Estimates from a network trained on simulations (not simulated directly)

amorphous La94Si6 oxide
functional: ML-r2SCAN+rVV10
remark: a learned potential made the glass
density (d): 6.09 g/cc

Sc4HfN5 (C2/m), (201) surface
functional: ML-r²SCAN
surface energy per unit area: 2.04 J/m²

MgB4 (Pnma)
functional: ML-r2SCAN+rVV10, quasi-harmonic to first order
mean linear thermal expansion coefficient at 300 K from r2SCAN: 5.9 ×10⁻⁶ K⁻¹

ZnS (110) contacted by PdPb2
functional: ML-r2SCAN with HSE06 band edges
remark: this method failed a lab check
Schottky barrier to the conduction band: 1.55 eV

TaAl2S6 (P-31m)
functional: ML-HSE
estimated E_gap: 0.00 eV

Pt2CuS4 (P2/m), N_S defect
functional: ML-r2SCAN with HSE06 band edges
remark: further charges may be stable
(0/−) thermodynamic transition level above the valence band edge: 0.12 eV

Ti7ScO12 (Pca2_1)
functional: ML-r²SCAN
estimated E_gap: 0.00 eV

a-Ta2O5–HfO2–ZrO2 (25 mol% Ta2O5, 41.2 mol% HfO2, 33.8 mol% ZrO2)
functional: ML-r2SCAN with HSE06's shift
remark: a learned potential made the glass; this method failed a lab check
estimated Tauc gap: 4.85 eV

IrNiSc2O8 (Cmmm)
functional: ML-r²SCAN
formation energy: -2.00 eV/atom

a-SiO2–Y2O3–Al2O3 (83.7 mol% SiO2, 12.2 mol% Y2O3, 4.1 mol% Al2O3)
functional: an ML model of a learned potential
mass per unit volume: 2.83 g/cc

PaCoBaO5 (C2/c)
functional: ML-r2SCAN+U
CBM effective mass: 22.4 m₀

amorphous SiO2/HfO2 gate stack with 50% Sc–50% Zr oxide dipole layer
functional: ML-r²SCAN
remark: a learned potential made the glass; this method failed a lab check; the HfO2 is largely crystalline
Vth change: -0.088 V

HoNiSb (110) deposited on BaSiN2 (010), lattice match 2
functional: ML-r2SCAN+rVV10
remark: this method failed a lab check
work of separation (WoS): 0.71 J/m²

InSn3Ba2 (Fmmm)
functional: ML-r²SCAN
free-carrier plasma frequency: 2.99 eV

LiGe2N3 (Cmc2_1)
functional: ML-r²SCAN
isotope-pure κ_ph at T = 300 K, averaged over directions (BTE, r2SCAN): 57 W/(m K)

Ti3AlN5 (Cmcm)
functional: ML-r²SCAN
shear modulus of elasticity: 161 GPa

Nb2PaKAs2O12 (P-31c)
functional: ML-r2SCAN+U
hole eff. mass: 3.7 m₀

TaCo2Au (P4/mmm), (102) surface
functional: ML-RPBE
OH adsorption energy (RPBE): -1.15 eV

Sc4Si7(11-20) slab (P-6m2)
functional: ML-r²SCAN
surface energy per unit area: 1.04 J/m²

La2MgMoO6 (P-1)
functional: ML-r²SCAN
optical permittivity ε_opt: 5.11

PdSi (111) contact to HfGeTe4 (010)
functional: ML-r2SCAN+rVV10 with HSE06 band edges
remark: this method failed a lab check
Schottky barrier to the conduction band: 0.43 eV

AuPt2Ru (R-3m), neutral V_Ru defect, Ru-rich growth conditions
functional: ML-r²SCAN
E_form: 0.84 eV

HfZrPb2S8 (Ama2)
functional: ML-r²SCAN
remark: without LO-TO splitting
maximum zone-center phonon frequency (no LO-TO splitting): 388 cm-1

SnGaBaH (P3m1), Mg_Ga defect
functional: ML-HSE
remark: further charges may be stable
(0/−) thermodynamic transition level above the valence band edge: 0.01 eV

B12OS (R3m)
functional: ML-r2SCAN+rVV10
formation energy: -0.46 eV/atom

amorphous As35Si4Se44Te17
functional: ML-r2SCAN+D3
remark: a learned potential made the glass
estimated band gap (tail states excluded): 1.49 eV

RbLaMo2O8 (P4/nnc)
functional: ML-r²SCAN
hole eff. mass: 4.1 m₀

amorphous SiO2/HfO2 gate stack with 75% V–25% Rb oxide dipole layer
functional: ML-r²SCAN
remark: a learned potential made the glass; this method failed a lab check; the HfO2 is largely crystalline
Vth change: -0.885 V

monolayer PbI2 on Sb(0001)
functional: ML-r2SCAN+rVV10
unrelaxed work of separation W_sep: 0.19 J/m²

Co6MgSiAs3 (Imm2)
functional: ML-r²SCAN
free-carrier plasma frequency: 1.95 eV

SrCa3Cu8O16 (R32)
functional: ML-r²SCAN
shear modulus of elasticity: 55 GPa

SnAgTlMn2Se6 (P2_1)
functional: ML-r²SCAN
optical permittivity ε_opt: 8.1